Estimated by a model fitted to DFT

[ML-estimated hybrid DFT (HSE06)] alpha-SnO (space group P4/nmm), P on O's site next to P on O's site (remark: shallow levels aren't counted): E(0/1-) - E_VBM = 0.39 eV
[surrogate hybrid DFT (HSE06)] diamond-cubic germanium (space group Fd-3m), substitutional aluminum neighboring substitutional indium: association energy (positive = bound) for (Al_Ge-In_Ge)′′ formed from Al_Ge′ + In_Ge′ = -0.64 eV
[ML-predicted hybrid DFT (HSE06)] monoclinic zirconia, sodium dopant on a zirconium site neighboring a tungsten dopant on a zirconium site: association energy (positive = bound) for n-type limit, EF = Ec = -0.25 eV
[ML-estimated hybrid DFT (HSE06)] sinoite (disilicon dinitride oxide), aluminum dopant on a silicon site neighboring a lithium interstitial defect (remark: shallow levels aren't counted): E(0/2-) - E_VBM = 5.83 eV
[surrogate DFT (r2SCAN)] NiSi (space group Pnma), N migration by the vacancy mechanism, orthorhombic, on Ni's site, paired with a vacancy of Ni: migration barrier = 1.98 eV
[estimated hybrid DFT (HSE06)] diamond cubic silicon (space group Fd-3m), substitutional selenium neighboring a sodium interstitial defect: association energy (positive = bound) for (Se_Si-Na_i)^{••} formed from Se_Si^{•} + Na_i^{•} = -0.21 eV
[surrogate hybrid DFT (HSE06)] alpha-quartz silica (space group P3_221), arsenic dopant on a silicon site neighboring an antimony dopant on a silicon site: association energy (positive = bound) for (As_Si-Sb_Si)^{×} formed from As_Si′ + Sb_Si^{•} = 2.02 eV
[ML-hybrid DFT (HSE06)] cubic diamond (carbon), substitutional sulfur neighboring substitutional zinc: association energy (positive = bound) for (S_C-Zn_C)^{×} formed from S_C^{•} + Zn_C′ = 5.3 eV
[ML-predicted hybrid DFT (HSE06)] HfZrO4 (space group Pc), Ar migration by the interstitial mechanism, ordered ferroelectric, charge 0: migration barrier = 1.47 eV
[estimated hybrid DFT (HSE06)] wurtzite gallium nitride, copper dopant on a gallium site neighboring a sodium dopant on a gallium site: association energy (positive = bound) for (Cu_Ga-Na_Ga)′′ formed from Cu_Ga′ + Na_Ga′ = 0.16 eV
[estimated hybrid DFT (HSE06)] w-aluminum nitride, magnesium dopant on an aluminum site neighboring a phosphorus dopant on a nitrogen site (remark: shallow levels aren't counted): E(3+/2+) - E_VBM = 0.7 eV
[ML-predicted hybrid DFT (HSE06)] β-gallium oxide (space group C2/m), cadmium dopant on a gallium site neighboring a carbon interstitial defect (remark: shallow levels aren't counted): E(1+/0) - E_VBM = 2.83 eV